Estimates, from a fitted model

For each compound: ML-estimated Debye characteristic temperature [K]; ML-estimated tensile modulus [GPa]; ML-estimated T_m [K]
LaCo4Sb12 305 145 1200
SrOs4S12 276 102 1300
DyGaS3 282 78 1400
Se0.99S0.01 149 24.7 460
hexagonal F2 (P6_3/mmc) 156 8.7 76
La0.15Ho0.85SnPt 252 141 1900
LaNiCoO4 405 157 1700
NaP5 272 31.4 680
Ir0.58Rh0.306Ni0.054Se2 232 108 1400
cubic Ti4Yb2O (Fd-3m) 292 117 1500
Y2Ge3Pt 300 127 1600
TmAl2Fe2 367 148 1500
TbIn2Cu 262 105 1300
cubic LuAsCu4 (F-43m) 269 120 1300
Ca0.78Sr0.22Pd3P 239 120 1500
CeCrSi3 370 178 1600